Approximate values from a learned model for possibly hypothetical materials

Calculations on bilayer W2PSe2 with ML-r²SCAN+rVV10 (remark: this method failed a lab check) yield a W_sep of 0.369 J/m².

Calculations on a bilayer of InS(SH) with ML-r²SCAN+rVV10 (remark: this method failed a lab check) yield a W_sep of 0.395 J/m².